Estimates only: a machine-learned model predicted what each named method would give, and no value below is a calculation or measurement. Some random noise has been added.

Our ML-estimated DFT (r2SCAN) estimate of the bulk-to-interface segregation energy for VGe$_{2}$ (CrSi2 type) on Si(001) with an interstitial cobalt atom at the interface (remark: an idealized interface) is -1.8 eV.
We report the ML-estimated DFT (r2SCAN) segregation energy (best interface site versus semiconductor bulk, negative values favour pile-up) for tellurium on a host lattice site at the interface of Ge(111) with an overlayer of Cr$_{3}$Ge (A15) (remark: an idealized interface) as -2.1 eV.
Going by ML-estimated DFT (r2SCAN), the interface segregation energy (referenced to the dopant inside the semiconductor, negative if the best interface site attracts it) for Hf$_{5}$Ga$_{3}$ (relaxed from COD 1523286) on Si(001) with the copper interstitial at the interface (remark: an idealized interface) should be -1.84 eV.
The predicted best-site segregation energy (interface minus semiconductor interior) for bismuth on a host lattice site at the junction of Zr$_{5}$Ge$_{3}$ and Si(110) (remark: an idealized interface), using ML-estimated DFT (r2SCAN), is -1.3 eV.
For the segregation energy (final minus initial energy as the dopant leaves the semiconductor interior for the best interface site) of the Al_Si substitutional defect at the interface of Si(001) with an overlayer of Ni$_{2}$In$_{3}$ (remark: an idealized interface), ML-estimated DFT (r2SCAN) yields about -1.6 eV.
For the interface segregation energy for WGe$_{2}$ on Si(001) with substitutional tin at the interface (remark: an idealized interface), the ML-estimated DFT (r2SCAN) value is -0.44 eV.
For the energy of segregation (dopant at the optimal interface site minus dopant in the semiconductor) for the ruthenium interstitial at the interface between K (bcc) and Si(001) (remark: an idealized interface), the ML-estimated DFT (r2SCAN) value is about -0.64 eV.
ML-estimated DFT (r2SCAN) puts the energy of segregation (dopant at the optimal interface site minus dopant in the semiconductor) for interstitial gold at the Si(110) face beneath a layer of ZrW$_{2}$ (relaxed from COD 1540828) (remark: an idealized interface) at -3.4 eV.
For interstitial titanium at the boundary between SiGe(110) and a film of NbPt$_{2}$ (remark: an idealized interface), the ML-estimated DFT (r2SCAN) interface segregation energy (lowest-energy interface site minus semiconductor bulk site) is -2.3 eV.
Our ML-estimated DFT (r2SCAN) estimate of the interface segregation energy for an interstitial zirconium atom at the interface of Ge(110) with an overlayer of YNi (relaxed from COD 2106095) (remark: an idealized interface) is -2.4 eV.
Our ML-estimated DFT (r2SCAN) estimate of the solute segregation energy (energy with the dopant at its preferred interface site less that with it in the semiconductor) for tin at a site normally held by Ge located at the Ge(001)/Mo$_{3}$Ge boundary (remark: an idealized interface) is -0.68 eV.
ML-estimated DFT (r2SCAN) | a single boron interstitial at the interface between Nb$_{2}$AlC (MAX phase) and Ge(110) (remark: an idealized interface) | segregation energy (minimum dopant energy over interface sites minus its energy within the semiconductor) | -3.4 eV
Based on ML-estimated DFT (r2SCAN), the segregation energy (final minus initial energy as the dopant leaves the semiconductor interior for the best interface site) for bismuth at a site normally held by Si at the boundary between SiGe(001) and a film of Re (remark: an idealized interface) is estimated at -1.1 eV.
This section concerns a single zinc atom replacing Si at the Si(001) face beneath a layer of TiRu (remark: an idealized interface), whose segregation energy per dopant atom in ML-estimated DFT (r2SCAN) is -2.44 eV.
ML-estimated DFT (r2SCAN) predicts the segregation energy (minimum dopant energy over interface sites minus its energy within the semiconductor) for the Mo (bcc)/Si(001) interface with interstitial scandium (remark: an idealized interface) to be -2.6 eV.
Going by ML-estimated DFT (r2SCAN), the segregation energy (negative when the best interface site is more stable than a site inside the semiconductor) for a single niobium interstitial at the boundary between Si(001) and a film of Eu (remark: an idealized interface) should be -4.3 eV.
The dopant segregation energy (best interface site relative to the semiconductor interior, negative if the interface is preferred) obtained with ML-estimated DFT (r2SCAN) for antimony at a site normally held by Si at the interface that Si(001) forms with Os (remark: an idealized interface) is about -1.64 eV.
